Surrogate-model predictions

1. HfO2 (Pca21), S on the O site paired with a Na atom at an interstitial site: ML-estimated HSE06 complex binding energy, S_O(0) + Na_i(-1) → S_O–Na_i(-1) 0.53 eV